Q: What does ML-r2SCAN give for InCuCaSe₃ (P2₁/m)?
A: The shear modulus is 24.9 GPa.

Q: What does ML-r2SCAN give for the (110) surface of U2TiB8W (Cmmm)?
A: The work function is 3.85 eV.

Task: estimate the ML-DD-RSH-CAM result for lanthanum incorporated on the barium sublattice (LaBa) in TcBa₂Ge₂O₈ (P4bm) (remark: further charges may be stable).
Answer: transition level above valence band (+1/0) 3.89 eV

Task: estimate the ML-r²SCAN+rVV10 with HSE06 band edges result for Pm-3m Ni3Ge(110) on F-43m YPtSb(110) (remark: this method failed a lab check).
Answer: electron barrier 0.73 eV

Q: What does ML-r2SCAN give for Ta2Ni on CdS(000-1)?
A: The interface energy is 0.13 J/m².

Q: What does ML-r2SCAN give for the MoNiV₅P₁₁ (310) surface (I422)?
A: The work function is 4.81 eV.

Task: estimate the ML-DD-RSH-CAM with spin-orbit coupling result for Bi₃PbLi₃Te₇ (R3).
Answer: estimated band gap 0.81 eV

Q: What does ML-HSE06 give for GeClF (Pnma)?
A: The electronic permittivity is 3.53.

Task: estimate the ML-HSE06 result for the trirutile-type lithium hexafluorogermanate (210) surface (from the bulk band edges).
Answer: ionization potential 11.35 eV

Q: What does ML-r²SCAN+rVV10 with HSE06 band edges give for Ga₂SbP(100) (P4̄m2) [zincblende (110)] contacted by LaGa₂(0001) (remark: this method failed a lab check)?
A: The electron barrier is 0.64 eV.

Task: estimate the ML-r²SCAN+rVV10 result for SnMg₂GeP₄ (P1̄).
Answer: mean lattice thermal conductivity with one isotope of each element at 300 K by the Boltzmann equation in r2SCAN 14.2 W/(m K)

Task: estimate the ML-r2SCAN result for Ti₂LiRb₂Sb₃O (Pm).
Answer: formation energy -1.10 eV/atom

Q: What does ML-r2SCAN give for Zr6Cu5Al (Immm)?
A: The estimated band gap is 0.00 eV.

Task: estimate the ML-HSE06 result for SbAsAu₄Se₆ (P1̄).
Answer: electronic permittivity 10.5

Task: estimate the ML-r2SCAN result for the a-SiO₂–ZrMg interface (remark: a learned potential made the glass).
Answer: unrelaxed work of separation 1.43 J/m²

Q: What does ML-HSE06 + SOC give for In0.125Al0.25Ga0.625Sb/In0.8125Ga0.1875As0.8125Sb0.1875 on GaSb(110) (remark: this method failed a lab check)?
A: The electron barrier from the first layer into the second is -1.09 eV.

Q: What does ML-r²SCAN+rVV10 give for TlInS₂(0001)/LaZn₅(101̄0) (remark: this method failed a lab check)?
A: The work of separation is 1.24 J/m².

Q: What does ML-HSE06 + SOC give for the AlGaN (Al fraction 0.4375)/In₀.₁₈₇₅Al₀.₄₃₇₅Ga₀.₃₇₅N heterojunction grown on GaN(0001) (remark: this method failed a lab check)?
A: The electron barrier from the first layer into the second is -0.56 eV.

Task: estimate the ML-r2SCAN result for the a-SiO₂–SbSi₃ interface (remark: a learned potential made the glass; this method failed a lab check).
Answer: effective work function 4.14 eV

Task: estimate the ML-r2SCAN result for the Zn₃LaGe₂ (010) surface (Imma).
Answer: work function 4.07 eV

Q: What does an ML model of the study of adsorption in HSE06 (starting from r²SCAN's structures) give for the SnPt₄ (401) surface (Cmmm)?
A: The adsorption energy of N by HSE06 is 0.84 eV.

Q: What does ML-r2SCAN give for Rh₄ScY₂Ge₃ (P4̄m2)?
A: The plasma frequency is 3.16 eV.

Task: estimate the ML-r²SCAN+rVV10 with HSE06 band edges result for Ca on Al's site in GaAlSb2 (P-4m2) (remark: further charges may be stable).
Answer: transition level above valence band (0/-1) 0.00 eV

Q: What does ML-r²SCAN+U and HSE06 give for V₅La₄Si₄O₂₂ (P1̄)?
A: The electronic permittivity is 4.80.